Task: estimate the ML-r²SCAN result for B<sub>2</sub>Ge<sub>4</sub>Sm<sub>3</sub>Tc<sub>9</sub> in P6/mmm.
Answer: bulk modulus K 186 GPa

Task: estimate the ML-r2SCAN+U result for Cu<sub>3</sub>La<sub>4</sub>O<sub>12</sub>W in P6<sub>3</sub>/mmc.
Answer: bulk modulus K 132 GPa

Task: estimate the ML-r²SCAN result for BaCa<sub>2</sub>In<sub>4</sub>La in C2.
Answer: bulk modulus K 35 GPa

Task: estimate the ML-r2SCAN+U result for Ba<sub>3</sub>Cu<sub>2</sub>O<sub>5</sub> in Immm.
Answer: bulk modulus K 96 GPa

Q: What does ML-r²SCAN give for Bi<sub>2</sub>Hf<sub>3</sub>Ni<sub>3</sub>PtZr in R3m?
A: The bulk modulus K is 144 GPa.

Q: What does ML-r2SCAN+rVV10 give for Al<sub>5</sub>Se<sub>7</sub> in R-3?
A: The bulk modulus K is 53 GPa.

Q: What does ML-r2SCAN+rVV10 give for Sc3Si2AsSe5 in P-1?
A: The bulk modulus K is 43 GPa.

Q: What does ML-r2SCAN+U give for CeO<sub>7</sub>V<sub>2</sub> in Pa-3?
A: The bulk modulus K is 57 GPa.

Q: What does ML-r2SCAN+rVV10 give for B<sub>3</sub>Cl<sub>4</sub>DyH<sub>20</sub>S<sub>3</sub>Si<sub>21</sub> in C2/c?
A: The bulk modulus K is 20 GPa.

Q: What does ML-r²SCAN give for Ru<sub>2</sub>TaV<sub>8</sub> in P4/mmm?
A: The bulk modulus K is 226 GPa.

Q: What does ML-r²SCAN give for CsGeS<sub>4</sub>Y in P2<sub>1</sub>?
A: The bulk modulus K is 23 GPa.

Task: estimate the ML-r²SCAN result for Au<sub>2</sub>Mn<sub>2</sub>Zn in Pmmn.
Answer: bulk modulus K 112 GPa

Q: What does ML-r²SCAN give for CuGa<sub>2</sub>La<sub>3</sub> in Pnma?
A: The bulk modulus K is 47 GPa.

Task: estimate the ML-r²SCAN result for CdScVN3 in P3m1.
Answer: bulk modulus K 183 GPa

Q: What does ML-r²SCAN give for SrGeB2Se6 in P1?
A: The bulk modulus K is 40 GPa.

Task: estimate the ML-r²SCAN result for Ca<sub>7</sub>MgO<sub>16</sub> in P1.
Answer: bulk modulus K 98 GPa